Values estimated by a neural network for possibly hypothetical materials

ZnCa3Si10O6N12 in C2/m was studied in ML-DFT (r2SCAN), where its glass limit of κ_lat equals 1.98 W/m-K.
Within ML-DFT (r2SCAN), MgPd3B in R-3c (remark: probably metallic, and in good metals electrons carry most of the heat) is found to have a glass limit of κ_lat of 0.88 W/m-K.
CuC₅N₂H₅Br in P1̄, #2 was studied in ML-r2SCAN+rVV10, where its glass limit of κ_lat equals 0.773 W/m-K.
NbNiAu in Cmcm was studied in ML-DFT (r2SCAN) (remark: probably metallic, and in good metals electrons carry most of the heat), where its glass limit of κ_lat equals 0.827 W/m-K.
C₇H₁₁MnN₅O₇ in P1̄, #2 was studied in ML-r2SCAN+rVV10, where its glass limit of κ_lat equals 1.08 W/m-K.
Within ML-DFT (r2SCAN), Ca₂Mg₃Sc₂ in C2/m, #12 (remark: probably metallic, and in good metals electrons carry most of the heat) is found to have a glass limit of κ_lat of 0.680 W/m-K.
Within ML-DFT (r2SCAN), Hf₄Ta₂C₅ in C2/m, #12 (remark: probably metallic, and in good metals electrons carry most of the heat) is found to have a glass limit of κ_lat of 1.31 W/m-K.
Within ML-DFT (r2SCAN), Ba₂TiSiP₄ in C2, #5 is found to have a glass limit of κ_lat of 0.606 W/m-K.